Q: What does ML-r2SCAN with spin–orbit coupling give for monoclinic CaYAgO$_3$ (calcium yttrium silver oxide) (P2$_1$/m)?
A: The magnitude of the conduction-band spin splitting is 0.0 meV.

Q: What does ML-r²SCAN give for Ni2BVO6 (P21/c)?
A: The speed of sound (longitudinal) is 8.00 km s⁻¹.

Task: estimate the ML-r²SCAN result for TaPdB (Cmcm).
Answer: K 262 GPa

Q: What does ML-r²SCAN give for monoclinic Y$_2$CoGe$_2$ (yttrium cobalt germanide) (C2/m)?
A: The elastic tensor component C$_{44}$ is 69.9 GPa.

Q: What does ML-r2SCAN+rVV10 give for monoclinic Ba6 Br3 Rh1 Sb2 (C2/m)?
A: The density is 4.98 g/cm³.

Task: estimate the ML-r²SCAN result for tetragonal YPt$_5$Ge (yttrium platinum germanide) (P4/mmm).
Answer: lightness in the CIE L*a*b* color space 81.0

Task: estimate the ML-r²SCAN result for orthorhombic Al1 Co4 La1 Mn3 Ni1 (Pmmm).
Answer: absolute DOS spin polarization at E$_F$ 22.4 %

Q: What does ML-HSE06 with spin–orbit coupling give for the junction between Si$_{0.5625}$Ge$_{0.4375}$ and Si$_{0.46875}$Ge$_{0.53125}$, strained to Si$_{0.25}$Ge$_{0.75}$ (001)?
A: The estimated bandgap of Si$_{0.46875}$Ge$_{0.53125}$ is 0.84 eV.

Q: What does ML-r2SCAN with spin–orbit coupling give for orthorhombic Br1 I1 In2 O2 (Pbcm)?
A: The valence-band spin-splitting strength α$_v$ is 0.0000 eV Å.

Task: estimate the ML-r2SCAN+rVV10 result for orthorhombic Cs$_2$NaVS$_4$ (cesium sodium vanadium sulfide) (Fddd) (at 300 K).
Answer: 50% thermal conductivity accumulation frequency 30.7 cm⁻¹

Q: What does ML-r²SCAN give for Sc3Cu2Au (P-3m1)?
A: The reflectivity for light of wavelength 550 nm is 33.0 %.

Q: What does ML-r²SCAN give for orthorhombic Li$_4$ScPd$_3$ intermetallic (Immm)?
A: The volume is 15.0 Å^3/atom.

Task: estimate the ML-r²SCAN result for cubic Hg$_{63}$Cu intermetallic (Fm-3m).
Answer: largest local moment 0.165 Bohr magnetons

Q: What does ML-r²SCAN give for orthorhombic La$_3$Bi$_5$ intermetallic (Cmcm)?
A: The cohesive energy with SOC is 3.56 eV atom⁻¹.

Task: estimate the ML-r²SCAN result for tetragonal MoGa$_6$Au intermetallic (P4/mmm).
Answer: T$_{CW}$ 121 K

Q: What does ML-r2SCAN with spin–orbit coupling give for trigonal RbScPbF$_6$ (rubidium scandium lead fluoride) (P312)?
A: The valence-band spin splitting Δ$_v$ is 9.28 meV.

Q: What does ML-r2SCAN+rVV10 with HSE06 band edges give for Fm-3m PtIn2(111) on Fddd Ag2SeO4(001) (remark: this method failed a lab check)?
A: The E$_F$ − E$_v$ at the interface is 1.66 eV.

Q: What does ML-r²SCAN give for tetragonal Sr$_2$In$_3$GaAl$_4$ intermetallic (P-4m2)?
A: The ρλ product along the best axis is 19.6 ×10⁻¹⁶ Ω m².

Q: What does ML-r2SCAN+D4 give for rhombohedral BiSe$_2$ (bismuth selenide) (R-3m)?
A: The net spin moment is 0.000 μB per atom.

Task: estimate the ML-r²SCAN result for orthorhombic CrRuSi$_2$ (chromium ruthenium silicide) (Pmc2$_1$).
Answer: N(E$_F$) 0.331 per eV per atom

Task: estimate the ML-r²SCAN result for HfTa4Nb (P-3m1).
Answer: imaginary part of the interband dielectric function at 1.25 eV 13.3

Task: estimate the ML-r²SCAN result for Ba3Hf8InB8Ru20 (P3m1).
Answer: reflectivity for light of wavelength 550 nm 45.6 %

Q: What does ML-r²SCAN give for the (100) face of cubic ScPt intermetallic (Pm-3m)?
A: The azimuthally averaged tensile surface stress is 0.87 N/m.

Q: What does ML-r2SCAN+rVV10 give for trigonal S12 Sc2 Sr2 Ti1 V1 (P-3)?
A: The electron mass parallel to the c-axis is 7.0 m₀.